Formula; Space group; Theory; Effective mass (holes) [m_e]
Ag1 Ca1 La1 S3; Pnma; ML-r2SCAN meta-GGA; 1.32